Surrogate-model predictions

estimated r2SCAN+rVV10 gives Cmce CoGe2(201) on P-6m2 WC(10-11) a work of separation of 3.6 J m-2.
estimated r2SCAN+rVV10 gives a tetragonal Y₂BiO₂(101)/orthorhombic BaPdS₂(010) junction (remark: this method failed a lab check: work of separation) a work of separation of 1.3 J m-2.
estimated r2SCAN+rVV10 gives a W(110) coating on B-terminated ZrB₂(0001) (remark: this method has passed no lab check, and failed one on pairs that react) a work of separation of 6.1 J m-2.
estimated r2SCAN+rVV10 gives Cmcm Y3Ge4(001) on P6/mmm NdGa2(0001) a work of separation of 2.1 J m-2.
estimated r2SCAN+rVV10 gives a trigonal Zr₅Te₆(10-10)/orthorhombic PtGe(011) junction a work of separation of 1.2 J m-2.
estimated r2SCAN+rVV10 predicts that a monoclinic BaBiO₃(10-1)/cubic ZnTe(110) junction has a work of separation of 1 J m-2.
estimated r2SCAN+rVV10 gives an orthorhombic Ni₃B(010)/orthorhombic CrB(111) junction a work of separation of 5.1 J m-2.
estimated r2SCAN+rVV10 predicts that a trigonal Ta₂C(0001)/hexagonal PtSn(10-10) junction has a work of separation of 3.3 J m-2.
estimated r2SCAN+rVV10 gives a NiAl(110) coating on BaO-terminated BaTiO₃(001) (remark: this method failed a lab check: a work of adhesion's change between two substrates) a work of separation of 0.7 J m-2.
estimated r2SCAN+rVV10 gives P6322 BaAl2O4(0001) on R-3m Bi2Te3(0001) a work of separation of 0.4 J m-2.
estimated r2SCAN+rVV10 predicts that a cubic NiAl(110)/hexagonal Nb₃Se₄(10-10) junction has a work of separation of 1.4 J m-2.
estimated r2SCAN+rVV10 gives R-3m PtTe(0001) on P42/mnm MgSb2O6(001) (remark: this method failed a lab check: work of separation) a work of separation of 0.5 J m-2.